# Predictions of a model fitted to DFT (not simulated directly)

ordered Ba$_{2.5}$Sr$_{2.5}$Mg (space group C2/m); ML-r²SCAN; permittivity at 633 nm (ε1) -6.4
VNiPd intermetallic (space group C2/m); ML-r²SCAN; permittivity at 633 nm (ε2) 38.9
BaGe14Se8S15 (space group Cc); ML-r2SCAN+rVV10; vibrational free energy (298 K) -21 meV/atom
BaAu$_2$SnSeS$_3$ (space group P1); ML-HSE; reflectance below the gap 0.180
Sr$_2$OS (space group Pmn2$_1$); ML-r2SCAN+rVV10 and r2SCAN; largest shear thickness coupling k2 5.9 %
lithium cobalt tantalum oxide LiCo$_2$Ta$_3$O$_{10}$ (space group P2$_1$/m); ML-r2SCAN+U and HSE06; highest polar longitudinal frequency 902 cm-1
YPd2Si (space group Pnma); ML-r²SCAN; width of hyperbolic range 0.000 eV
InSn$_2$BiRh$_6$Br$_2$ (space group P6mm); ML-r²SCAN; cohesive energy 4.29 eV/atom
TcPd2Ru5 (space group Fmm2); ML-r²SCAN; reflectance (450 nm) 72.5 %
Cu$_2$CdGeTeS$_3$ (space group Cm), evaluated at temperature T = 300 K; ML-r²SCAN; lattice thermal conductivity in 100 nm grains 1.83 W/(m K)
titanium copper zinc oxide TiCuZnO (space group P$\bar{6}$2m); ML-r²SCAN; longitudinal sound speed 5.71 km/s
Li$_2$In(HPO$_4$)(PO$_4$) (space group P2$_1$); ML-r²SCAN; size of hydrostatic d 0.81 pC/N